Estimates for ideal, clean interfaces

[ML-predicted r²SCAN+rVV10] cubic K2PdCl6 (111)/orthorhombic P (010) stack: work of separation = 0.28 J/m²
[ML-predicted r²SCAN+rVV10] Pm-3m CsCl(100) on Fm-3m LiCl(100): work of separation = 0.16 J/m²
[ML-predicted r²SCAN+rVV10] Imma NiFe2O4(100) [spinel (110)] on Fddd Ag2SeO4(011): work of separation = 1.32 J/m²
[ML-predicted r²SCAN+rVV10] Cmcm ZrGe2(021) on I41md TaAs(103): work of separation = 1.67 J/m²
[ML-predicted r²SCAN+rVV10] tetragonal HfH2 (112)/hexagonal WN (0001) stack: work of separation = 4.32 J/m²
[ML-predicted r²SCAN+rVV10] Pnma HfSi(001) on P42/mnm RuO2(100): work of separation = 3.88 J/m²
[ML-predicted r²SCAN+rVV10] tetragonal YSi2 (001)/cubic TaIr3 (111) stack: work of separation = 3.96 J/m²
[ML-predicted r²SCAN+rVV10] TaN (10-10) [P-6m2]/cubic LiZn (110) stack: work of separation = 1.9 J/m²
[ML-predicted r²SCAN+rVV10] P-6m2 TaN(11-20) on R-3m PtTe(0001): work of separation = 1.59 J/m²
[ML-predicted r²SCAN+rVV10] hexagonal Ta5N6 (0001)/cubic CdF2 (111) stack (remark: this method failed a lab check: work of separation): work of separation = 2.55 J/m²
[ML-predicted r²SCAN+rVV10] cubic HoTe (100)/cubic ZnS (110) stack (remark: this method failed a lab check: work of separation): work of separation = 0.63 J/m²
[ML-predicted r²SCAN+rVV10] cubic Fe4N (111)/tetragonal CoSn2 (100) stack: work of separation = 2.55 J/m²